Estimated by a model fitted to DFT

crystal	case	method	result
AlAs	vacancy-assisted W on Al sites (with V_Al) carrying total charge 0, zinc-blende	ML-HSE06	diffusion barrier 2.27 eV
crystalline InGaZnO4, with Ga and Zn ordered in rows	nearest-neighbor pair of Re on the Ga site and a Nb_Ga substitution	estimated HSE06	binding energy (positive if they attract) (Nb_Ga(+2) + Re_Ga(0) + e⁻ → Nb_Ga–Re_Ga(+1)) 0.33 eV